Neural-network predictions for known or invented materials (not simulated directly)

When Nd2Ti3O8Cl2 (Pbcn) is calculated with ML-r²SCAN+rVV10, the modulus of rigidity is 51 GPa.
When MgFe2(P2O7)2 (P-1) is calculated with ML-HSE06 hybrid DFT, the high-frequency dielectric constant ε∞ is 3.03.
When F at the Te position in Mg4Te3S (Pmn21) is calculated with ML-r²SCAN+rVV10 with HSE06 band edges (remark: further charges may be stable), the charge-state transition level (+/0) referenced to the VBM is 2.46 eV.
When a (100)-oriented Fe2XeF10 surface (P-1) (from the bulk band edges) is calculated with ML-r²SCAN+U+rVV10, the IP is 9.29 eV.
When H at an interstitial site in fergusonite gadolinium niobate is calculated with an ML model of the study of a defect (r²SCAN+rVV10, against HSE06's band edges) (remark: further charges may be stable), the defect formation energy (DFE) with EF at the center of the band gap, under defect-favoring growth conditions is 0.76 eV.
We ran ML-r2SCAN meta-GGA on a (10-11)-oriented Li2Sc2InRhS6 surface (R-3m) and found that its surface energy per unit area is 0.58 J m-2.
We ran ML-r2SCAN meta-GGA on a (116)-oriented InGa3As4 surface (I-4m2) and found that its IP is 5.16 eV.
We ran ML-r²SCAN+rVV10 on P6/mmm NbAu2(10-10) on F-43m InP(100), fit 2 (remark: this method failed a lab check) and found that its work of interfacial separation is 3.19 J m-2.
We ran ML-r²SCAN+rVV10 on the lanthanum(001)/V-ended trivanadium silicide (001) interface (remark: this method failed a lab check) and found that its work of separation (WoS) is 2.75 J m-2.
When amorphous Ge34Te61As5 is calculated with an ML model of a learned potential, the specific mass is 5.28 g/cc.
We ran ML-r2SCAN meta-GGA on a (312)-oriented Ti2CoPd surface (P4/mmm) and found that its surface energy per unit area is 2.04 J m-2.
We ran ML-r2SCAN meta-GGA on Ba4InNbO8 (Cmmm) and found that its average electron effective mass is 1.32 m_0.